Approximate values: calculated results with some random noise added.

Applied to a Σ5(310) Mo grain boundary with S at interstitial sites 1 and 2, approximate r²SCAN gives the grain boundary segregation energy per defect as -2.4 eV.
For a system consisting of a Σ = 19 (116) grain boundary in W with B inserted into cavity 2, the approximate r2SCAN (Ansatz, on a learned potential's structure, grain ang: 16, mesh ang: 32, relaxed ang: 10) grain boundary segregation energy per defect is -4.1 eV.
As for a (10-15) grain boundary in Ru with interstitial C at site 2, substitutional C at the loose site and substitutional S at the tight site, the grain boundary segregation energy per defect with approximate r2SCAN (Ansatz, relaxing) comes out at about -0.65 eV.
For a system consisting of a (10-11) grain boundary in ruthenium with carbon occupying interstitial position 2, the approximate r2SCAN (Ansatz, on a learned potential's structure, mesh ang: 32) grain boundary segregation energy per defect is about -0.9 eV.
Result for a Σ11(113) grain boundary in Ir with H in hole 1 and H in hole 2 and Si for its roomy atom and Si for its tight atom, in a 2-fold cell, approximate LDA (Quantum ESPRESSO, on a learned potential's structure) level, grain boundary segregation energy per defect: -0.4 eV.
The short answer is that the approximate r²SCAN grain boundary segregation energy per defect for a Σ3(112) grain boundary in Mo with O in hole 1 is about -1.59 eV.
